# Machine-learning estimates for materials that may not exist

Calculations on amorphous tungsten-tantalum-boron (48 at.% W, 7 at.% Ta and 45 at.% B) with ML-r2SCAN meta-GGA (remark: a learned potential made the glass) yield a density ρ of 15.0 g/cm3. With ML-r²SCAN with HSE06 band edges, we obtain for NiAs2 on Ge(001) (remark: this method failed a lab check) an n-type Schottky barrier of 0.6 eV. Calculations on the As (011̄2)–single-layer HfS₂ interface with ML-r²SCAN+rVV10 with HSE06 band edges (remark: this method failed a lab check) yield an n-type Schottky barrier of 0.3 eV. Calculations on a (1 0 1)-oriented orthorhombic Mg₃Al₂Ge₃ surface (space group Pnma) with ML-r2SCAN meta-GGA yield a γ_surf of 0.8 J/m². Calculations on the PbZrₓSn₁₋ₓO₃ (x = 0.25)/PbZrₓHf₁₋ₓO₃ (x = 0.5) interface, coherently strained to (001)-oriented LaInO₃ with an ML model of a dielectric-dependent hybrid+SOC (remark: this method failed a lab check) yield a conduction band step from the first layer to the second layer of 0.2 eV. Calculations on Au/Pb site exchange in tetragonal Y₂Au₂Pb (space group P4₂/mnm) (charge: 0) with ML-r2SCAN meta-GGA yield an E_f (close antisite pair) of 1.2 eV. Calculations on a (1 0 1)-oriented tetragonal ScHf₂Ir₉ surface (space group P4/mmm) with ML-RPBE yield a RPBE adsorption energy of N of -0.9 eV. With ML-r2SCAN meta-GGA, we obtain for the (103) surface of NdAu2Al2 (space group I4/mmm) a γ_surf of 1.2 J/m².